Estimates for ideal, clean interfaces

ML-estimated r2SCAN+rVV10 run on IrO2(110) (P4_2/mnm) deposited on SrTiN2(001) (P4/nmm) (remark: this method failed a lab check: work of separation) finished: work of separation W_sep = 1.64 J/m²
ML-estimated r2SCAN+rVV10 run on Ti2GaC(0001) (P6_3/mmc) deposited on SmRh(111) (Pm-3m) finished: work of separation W_sep = 3.75 J/m²
ML-estimated r2SCAN+rVV10 run on Nb5B6(010) (Cmmm) deposited on Ti5Si4(001) (P4_12_12) finished: work of separation W_sep = 4.3 J/m²
ML-estimated r2SCAN+rVV10 run on NdSe(100) (Fm-3m) deposited on ThSe(100) (Fm-3m) finished: work of separation W_sep = 1.45 J/m²
ML-estimated r2SCAN+rVV10 run on Ti3O(10-10) (P-31c) deposited on Ni3C(01-12) (R-3c) finished: work of separation W_sep = 5.03 J/m²
ML-estimated r2SCAN+rVV10 run on Fd-3m Lu2Sn2O7(110) on I-42m Cu2ZnGeS4(110) finished: work of separation W_sep = 0.69 J/m²
ML-estimated r2SCAN+rVV10 run on Fm-3m Co2MnGe(110) on I-42d CuGaSe2(101) (remark: this method failed a lab check: work of separation) finished: work of separation W_sep = 1.64 J/m²
ML-estimated r2SCAN+rVV10 run on ScS(100) (Fm-3m) deposited on Hf(10-10) (P6_3/mmc) finished: work of separation W_sep = 1.95 J/m²
ML-estimated r2SCAN+rVV10 run on Pd(100) (Fm-3m) deposited on SiO2(001) (I-42d) (remark: this method failed a lab check: work of separation) finished: work of separation W_sep = 1.69 J/m²
ML-estimated r2SCAN+rVV10 run on AgScSe2(0001) (P-3m1) deposited on BaCl2(100) (Pnma) finished: work of separation W_sep = 0.41 J/m²
ML-estimated r2SCAN+rVV10 run on SrGa4O7(001) (C2/c) deposited on Rb2O(110) (Fm-3m) finished: work of separation W_sep = 1.01 J/m²
ML-estimated r2SCAN+rVV10 run on AuZn(110) (Pm-3m) deposited on CuAl(11-2) (C2/m) finished: work of separation W_sep = 2.34 J/m²
ML-estimated r2SCAN+rVV10 run on Zr(10-11) (P6_3/mmc) deposited on Y4C5(010) (Pbam) finished: work of separation W_sep = 3.55 J/m²
ML-estimated r2SCAN+rVV10 run on TiB2(10-11) (P6/mmm) deposited on Ni3N(10-11) (P6_322) finished: work of separation W_sep = 4.95 J/m²
ML-estimated r2SCAN+rVV10 run on P4/mmm TiAlN2(001) [rock salt (100)] on R-3m Bi2GeTe4(0001) (remark: this method failed a lab check: work of separation) finished: work of separation W_sep = 0.91 J/m²
ML-estimated r2SCAN+rVV10 run on Pmmn Ag3Sn(001) on P42/ncm AuI(001) (remark: this method failed a lab check: work of separation) finished: work of separation W_sep = 0.33 J/m²
ML-estimated r2SCAN+rVV10 run on C2/m NbSb2(10-1) on Fm-3m CoSi2(111) finished: work of separation W_sep = 1.51 J/m²
ML-estimated r2SCAN+rVV10 run on F-43m YPtSb(110) on Fm-3m SrTe(100) finished: work of separation W_sep = 0.72 J/m²
ML-estimated r2SCAN+rVV10 run on Sc2C(0001) (P-3m1) deposited on TiGa3(001) (I4/mmm) finished: work of separation W_sep = 3.05 J/m²
ML-estimated r2SCAN+rVV10 run on CuAl(001) (C2/m) deposited on Bi2Se3(0001) (R-3m) (remark: this method failed a lab check: work of separation) finished: work of separation W_sep = 0.87 J/m²
ML-estimated r2SCAN+rVV10 run on Pm-3m TbHg(110) on Pnma LaAsTe(001) (remark: this method failed a lab check: work of separation) finished: work of separation W_sep = 1.43 J/m²
ML-estimated r2SCAN+rVV10 run on Fm-3m ZrN(100) on I4/mmm VNi3(101) finished: work of separation W_sep = 3.41 J/m²
ML-estimated r2SCAN+rVV10 run on Co2Si(100) (Pnma) deposited on MgTe2(110) (Pa-3) (remark: this method failed a lab check: work of separation) finished: work of separation W_sep = 2.43 J/m²
ML-estimated r2SCAN+rVV10 run on Co2MnAl(100) (Fm-3m) deposited on ErAs(100) (Fm-3m) finished: work of separation W_sep = 2.88 J/m²